Estimates for ideal, clean interfaces

| compound | theory | remark | interface separation energy [J/m^2] |
|---|---|---|---|
| film of Pm3̄m Ni₃Si(110) on P4/nmm CaHCl(001) | surrogate r2SCAN+rVV10 | this method failed a lab check: work of separation | 0.73 |
| film of Fm3̄m ThSe(100) on F4̄3m ZnTe(110) | surrogate r2SCAN+rVV10 | this method failed a lab check: work of separation | 0.73 |